Surrogate-model predictions

Within ML-predicted HSE06, Li on Zn's site next to N on S's site in zinc-blende ZnS [F-43m] is found to have a fixed-charge binding energy (q = -1) of 0.46 eV.

Within ML-estimated r2SCAN, Ni interstitial [+1] in AlN [P63mc] (wurtzite) is found to have a diffusion barrier of 1.08 eV.

Interstitially diffusing Pt with charge +2 in LaAlO3 [R-3c] (rhombohedral) was studied in ML-estimated r2SCAN, where its migration barrier equals 2.79 eV.

Within surrogate HSE06, S substituting for C next to substitutional Te on the C sublattice in diamond (remark: shallow levels aren't counted) is found to have a ε(+3/+2) referenced to the valence band edge of 0.1 eV.